Li2TlCu2Cl7 (space group I4/mmm) was studied in ML-HSE06, where its estimated bandgap energy equals 0.13 eV.